According to ML-DD-r2SCANH with spin-orbit coupling, SrScIn9Hf(BO3)12 (P3) has a minimum direct energy gap less the fundamental gap with the dielectric-dependent hybrid DD-r²SCANH of 0.178 eV. At the ML-DD-r2SCANH with spin-orbit coupling level, SrGaAlS4 (Fddd, No. 70) shows a minimum direct energy gap less the fundamental gap with the dielectric-dependent hybrid DD-r²SCANH of 0.045 eV. At the ML-DD-r2SCANH with spin-orbit coupling level, Ca3LaH9 (Cm, No. 8) shows a minimum direct energy gap less the fundamental gap with the dielectric-dependent hybrid DD-r²SCANH of 0.336 eV. According to ML-DD-r2SCANH with spin-orbit coupling, SrCu2S2 (Pnma, No. 62) has a minimum direct energy gap less the fundamental gap with the dielectric-dependent hybrid DD-r²SCANH of 0.000 eV. According to ML-DD-r2SCANH, C(N3)3 (R-3, No. 148) has a minimum direct energy gap less the fundamental gap with the dielectric-dependent hybrid DD-r²SCANH of 0.039 eV. According to ML-DD-r2SCANH with spin-orbit coupling, RbSrTa2O6F (Immm, No. 71) has a minimum direct energy gap less the fundamental gap with the dielectric-dependent hybrid DD-r²SCANH of 0.411 eV. At the ML-DD-r2SCANH with spin-orbit coupling level, Sr2ZnSe3 (Pnma, No. 62) shows a minimum direct energy gap less the fundamental gap with the dielectric-dependent hybrid DD-r²SCANH of 0.000 eV. According to ML-DD-r2SCANH with spin-orbit coupling, RbSrNb2O6F (Immm, No. 71) has a minimum direct energy gap less the fundamental gap with the dielectric-dependent hybrid DD-r²SCANH of 0.576 eV. At the ML-DD-r2SCANH with spin-orbit coupling level, SbAsP2O8 (Imma, No. 74) shows a minimum direct energy gap less the fundamental gap with the dielectric-dependent hybrid DD-r²SCANH of 0.099 eV. At the ML-DD-r2SCANH with spin-orbit coupling level, K3SbSe4 (Pnma, No. 62) shows a minimum direct energy gap less the fundamental gap with the dielectric-dependent hybrid DD-r²SCANH of 0.007 eV. At the ML-DD-r2SCANH with spin-orbit coupling level, LaInO2Te (Cmcm, No. 63) shows a minimum direct energy gap less the fundamental gap with the dielectric-dependent hybrid DD-r²SCANH of 0.067 eV. According to ML-DD-r2SCANH with spin-orbit coupling, CuHfTeO6 (P312, No. 149) has a minimum direct energy gap less the fundamental gap with the dielectric-dependent hybrid DD-r²SCANH of 0.064 eV. According to ML-DD-r2SCANH with spin-orbit coupling, LuAlSiB2O8 (P21, No. 4) has a minimum direct energy gap less the fundamental gap with the dielectric-dependent hybrid DD-r²SCANH of 0.097 eV. At the ML-DD-r2SCANH with spin-orbit coupling level, BaO2S (Pna21) shows a minimum direct energy gap less the fundamental gap with the dielectric-dependent hybrid DD-r²SCANH of 0.027 eV. At the ML-DD-r2SCANH with spin-orbit coupling level, CsNaLi6Si8O20 (C2/m, No. 12) shows a minimum direct energy gap less the fundamental gap with the dielectric-dependent hybrid DD-r²SCANH of 0.017 eV. At the ML-DD-r2SCANH with spin-orbit coupling level, Hg2WO4 (C2/c, No. 15) shows a minimum direct energy gap less the fundamental gap with the dielectric-dependent hybrid DD-r²SCANH of 0.154 eV.